{"formula": "As in Cu at 550 K", "xc": "ML-r²SCAN", "grain-boundary segregation free energy ΔG_seg [eV]": -0.61}
{"formula": "I in Ru at 600 K", "xc": "ML-r²SCAN", "grain-boundary segregation free energy ΔG_seg [eV]": -1.44}
{"formula": "Mn in Ni at 850 K", "xc": "ML-r²SCAN", "grain-boundary segregation free energy ΔG_seg [eV]": -0.21}
{"formula": "Pd in Au at 900 K", "xc": "ML-r²SCAN", "grain-boundary segregation free energy ΔG_seg [eV]": -0.06}
{"formula": "Al host with Hg solute at T = 550 K", "xc": "ML-r²SCAN", "grain-boundary segregation free energy ΔG_seg [eV]": -0.44}
{"formula": "Cu host with Mn solute at T = 450 K", "xc": "ML-r²SCAN", "grain-boundary segregation free energy ΔG_seg [eV]": -0.24}
{"formula": "Ti host with Ba solute at T = 900 K", "xc": "ML-r²SCAN", "grain-boundary segregation free energy ΔG_seg [eV]": -0.58}
{"formula": "Sc in Co at 650 K", "xc": "ML-r²SCAN", "grain-boundary segregation free energy ΔG_seg [eV]": -0.79}
{"formula": "Cu host with Ca solute at T = 650 K", "xc": "ML-r²SCAN", "grain-boundary segregation free energy ΔG_seg [eV]": -1.36}
{"formula": "Pt host with Nb solute at T = 650 K", "xc": "ML-r²SCAN", "grain-boundary segregation free energy ΔG_seg [eV]": -0.06}
{"formula": "Ag host with In solute at T = 450 K", "xc": "ML-r²SCAN", "grain-boundary segregation free energy ΔG_seg [eV]": -0.14}
{"formula": "W host with Os solute at T = 600 K", "xc": "ML-r²SCAN", "grain-boundary segregation free energy ΔG_seg [eV]": -1.23}
{"formula": "Ir host with Tl solute at T = 550 K", "xc": "ML-r²SCAN", "grain-boundary segregation free energy ΔG_seg [eV]": -1.15}
{"formula": "W host with Cd solute at T = 800 K", "xc": "ML-r²SCAN", "grain-boundary segregation free energy ΔG_seg [eV]": -1.42}
{"formula": "Rh host with Cu solute at T = 800 K", "xc": "ML-r²SCAN", "grain-boundary segregation free energy ΔG_seg [eV]": -0.24}
{"formula": "Re in Pd at 600 K", "xc": "ML-r²SCAN", "grain-boundary segregation free energy ΔG_seg [eV]": -0.17}
{"formula": "Cu host with Ge solute at T = 450 K", "xc": "ML-r²SCAN", "grain-boundary segregation free energy ΔG_seg [eV]": -0.40}
{"formula": "Al host with Y solute at T = 750 K", "xc": "ML-r²SCAN", "grain-boundary segregation free energy ΔG_seg [eV]": -0.91}
{"formula": "Mo host with Te solute at T = 450 K", "xc": "ML-r²SCAN", "grain-boundary segregation free energy ΔG_seg [eV]": -1.39}
{"formula": "Co host with Mo solute at T = 450 K", "xc": "ML-r²SCAN", "grain-boundary segregation free energy ΔG_seg [eV]": -0.28}
{"formula": "Ru host with Co solute at T = 500 K", "xc": "ML-r²SCAN", "grain-boundary segregation free energy ΔG_seg [eV]": -0.33}
{"formula": "Al host with Tc solute at T = 900 K", "xc": "ML-r²SCAN", "grain-boundary segregation free energy ΔG_seg [eV]": -0.27}
{"formula": "Al host with H solute at T = 900 K", "xc": "ML-r²SCAN", "grain-boundary segregation free energy ΔG_seg [eV]": -0.18}
{"formula": "Pd host with N solute at T = 650 K", "xc": "ML-r²SCAN", "grain-boundary segregation free energy ΔG_seg [eV]": -0.35}